Estimates for ideal, clean interfaces

According to ML-r²SCAN+rVV10, Pd(001) on Na2O(110) (antifluorite structure) (remark: this method failed a lab check: a work of adhesion's change between two substrates) has a W_sep of 1.5 J/m^2.

According to ML-r²SCAN+rVV10, the TiRe(100)/BPO4(100) interface (remark: this method failed a lab check: work of separation) has a W_sep of 1.1 J/m^2.

According to ML-r²SCAN+rVV10, P63/mcm Ti5Si3(10-10) on Pnma TiB(101) has a W_sep of 4.4 J/m^2.

According to ML-r²SCAN+rVV10, Cr(110)/La2SiO5(−101) (remark: this method failed a lab check: a work of adhesion's change between two substrates) has a W_sep of 1.5 J/m^2.